Approximate values: calculated results with some random noise added.

System: indium substituted for germanium or silicon at the interface of Si0.5Ge0.5 grown on Si(001) (1.69·10¹⁴ at./cm²) (remark: the alloy is an ordered stand-in); functional: approximate DFT (r2SCAN); energy relative to the main interface site (in place of Ge, in the second atomic layer of Si0.5Ge0.5): about 0.0 eV.
Applied to gallium substituted for germanium or silicon at the interface of Si0.5Ge0.5 grown on Si(110) (1.19·10¹⁴ at./cm²) (remark: the alloy is an ordered stand-in), approximate DFT (r2SCAN) gives the energy relative to the main interface site (in place of Ge, in the first atomic layer of Si0.5Ge0.5) as 0.06 eV.
Applied to interstitial lithium at the interface of Si0.5Ge0.5 grown on (110)-oriented silicon (1.19·10¹⁴ at./cm²) (remark: the alloy is an ordered stand-in), approximate DFT (r2SCAN) gives the energy relative to the main interface site (as an interstitial, in the interface) as about 0.0 eV.
Within the approximate DFT (r2SCAN) approximation, the energy relative to the main interface site (as an interstitial, in the interior of Si) for Br as an interstitial at the interface of GaP on Si(001) (1.69×10¹⁴ per cm²) takes the value 0.3 eV.
The table lists the approximate hybrid DFT (HSE06) energy relative to the main interface site (in place of Si, in the interior of Si) for magnesium substituted for germanium or silicon at the interface of Si0.5Ge0.5 grown on Si(111) (1.95·10¹⁴ at./cm²) (remark: the alloy is an ordered stand-in) as 0.4 eV.
In the approximate hybrid DFT (HSE06) description of interstitial oxygen at the interface of Si0.5Ge0.5 grown on (001)-oriented germanium (1.55·10¹⁴ at./cm²) (remark: the alloy is an ordered stand-in), the energy relative to the main interface site (as an interstitial, in the interior of Ge) is about 1.8 eV.
Based on approximate DFT (r2SCAN), the energy relative to the main interface site (in place of Si, in the second atomic layer of Si0.75Ge0.25) for the Si/Si0.75Ge0.25(001) heterostructure with Mg replacing an interfacial Ge or Si atom (1.66·10¹⁴ at./cm²) (remark: the alloy is an ordered stand-in) is estimated at 0.03 eV.
If you need the energy relative to the main interface site (in place of Sb, in the interior of GaSb) for S replacing Sb at the interface between InAs and the GaSb(001) substrate (1.33·10¹⁴ at./cm²), approximate hybrid DFT (HSE06) gives about 0.35 eV.
If you need the energy relative to the main interface site (in place of In, in the interior of In0.5Ga0.5As) for substitutional Sc on the Ga or In site at the In0.5Ga0.5As/InP(001) heterointerface (1.43·10¹⁴ at./cm²), approximate DFT (r2SCAN) gives about 0.33 eV.
Entry for substitutional Mn on the Al or Ga site at the Al0.25Ga0.75N/GaN(0001) heterointerface (2.85·10¹⁴ at./cm²): approximate DFT (r2SCAN) energy relative to the main interface site (in place of Ga, in the interior of Al0.25Ga0.75N) = about 0.01 eV.
For reference, the approximate DFT (r2SCAN) energy relative to the main interface site (in place of In, in the first atomic layer of In0.5Ga0.5P) for Cd in place of Ga or In at the interface of In0.5Ga0.5P on GaAs(001) (1.56×10¹⁴ per cm²) is about 0.1 eV.
Q: What is the approximate DFT (r2SCAN) energy relative to the main interface site (in place of Ge, in the first atomic layer of Ge) for Be_Ge at the GaAs/Ge(001) heterointerface (1.55·10¹⁴ at./cm²)? A: 0.04 eV.
The value we adopt for the approximate hybrid DFT (HSE06) energy relative to the main interface site (in place of N, in the second atomic layer of GaN) of S in place of N at the interface of AlN on GaN(0001) (2.85×10¹⁴ per cm²) is about 0.0 eV.
